Machine-learning estimates, not calculations

Compound & Method & Remark & Interfacial work of separation [J m⁻²] \\
\hline
Cmcm ZrSi2(001) on Pm-3m RuAl(111) & ML-r2SCAN+rVV10 & - & 4.5 \\
Ni(001) bonded to V$_{2}$O$_{5}$(001) & ML-r2SCAN+rVV10 & this method failed a lab check: a work of adhesion's change between two substrates & 1.34 \\